Estimates, from a fitted model

compound | ML-estimated refractive index
Sc3SiSe6Br, 2.67
Nd3Bi5O12, 2.32
P-1 RbWH6, 1.77
CdGe0.95Sn0.05P2, 3.31
Ca2PtBr6, 1.92
SrH2S0.1Se1.9O6, 1.71
Ba3Sc2Fe2As2S5, 3.21
Na3TiVCO7, 1.78
P-6c2 BaHfGe3O9, 1.73
Hg2CoP2(H2O5)2, 1.78
Mg0.035Zr0.0336Nb0.0014Al0.93N, 2.17
Pna21 DyFeMoO6, 2.20
Sm2Gd2Nb2O11, 2.12
Ca9B2C4F8, 2.04
Cd(NH3)2I2, 1.85
Yb3La5O12, 1.98
Ia-3d K3Li3Al2F12, 1.36
SrGa2As2Ir2O11, 2.04
Na2Mg2Cr3O12, 1.90
Mg2Co3H10, 2.43
Pbcm NH4VSe3, 2.63
C2/c Ni3Ge10O9, 2.99
PrCoNO, 2.73
CsSbO3, 1.76
CsCoAuF6, 1.56
P63/mmc RbCoI3, 2.04
BaMn2B2H9F7, 1.48
K2AlMgF7, 1.38
Ca2NiP2(H2O5)2, 1.65
BeAlGeO4(OH), 1.71
AgH, 2.29
Rb6Ca6Si7O19, 1.65